# Properties predicted by machine learning for possibly hypothetical materials

We ran ML-HSE06 on CuMnRhO3 [R3m] and found that its predicted band-gap energy (incl. SOC) is 1.9 eV.
When Ru4SnSi3 [R3] is calculated with ML-DD-r²SCANH with spin-orbit coupling, the bandgap difference (lowest direct − fundamental, DD-r2SCANH) is 0.07 eV.
We ran ML-r2SCAN on orthorhombic TiW3Si2 [Fdd2] and found that its average interband ε₂ between 800 and 2500 nm is 45.
When monoclinic PtTe2O5 [C2/c] is calculated with ML-r²SCAN+rVV10, the vibrational Helmholtz free energy at 600 K is -77 meV/atom.
When Sr2LaIr [Amm2] is calculated with ML-r²SCAN+rVV10, the E_coh per atom is 4.2 eV per atom.
When Br on S's site in InS [Pnnm] (in the growth that favours it most) is calculated with ML-r²SCAN with HSE06 band edges (remark: further charges may be stable), the E_f(q = 0, E_F = E_VBM) is 1.2 eV.
When hexagonal Ba2Mg6Si3 [P-62m] is calculated with ML-r2SCAN, the C11 is 87 GPa.
When Be3Sb2 [C2/m] is calculated with ML-r²SCAN+rVV10, the vibrational Helmholtz free energy at 200 K is 36 meV/atom.
When a substitutional As impurity at the Se site in hexagonal Zr2N2Se [P63/mmc] is calculated with ML-HSE06 (remark: further charges may be stable), the (0/−) level's depth below the conduction band minimum is 0.8 eV.
We ran ML-r2SCAN on orthorhombic LaRu2Al3 [Cmcm] and found that its DOS at the Fermi level is 0.57 per eV per atom.
When tetragonal Ti2FeAl5 [P4/mmm] is calculated with ML-PBEsol, the magnetisation μ_0M is 0.02 T.
We ran ML-r²SCAN+rVV10 with HSE06 band edges on a substitutional P impurity at the S site in rhombohedral hafnium disulphide [R-3m] (in the growth environment that most promotes this defect) (remark: further charges may be stable) and found that its E_f(q = +1, E_F = E_VBM) is 1.6 eV.
When tetragonal CuHg2GaS4 [I-4] (calculated at 300 K) is calculated with ML-r2SCAN, the median mean free path of heat carriers is 27 nm.
We ran ML-r2SCAN on tetragonal La2MnGaFeAu3 [P4/mmm] and found that its product of resistivity and electron mean free path along the most favourable axis is 18 ×10⁻¹⁶ Ω m².
We ran ML-r2SCAN on hexagonal Ru2ZrPt [P63/mmc] and found that its reflectivity (650 nm) is 62 %.
When tetragonal CsRaBiTeO6 [P42/mmc] is calculated with ML-HSE06, the α_el is 21 Å³ per formula unit.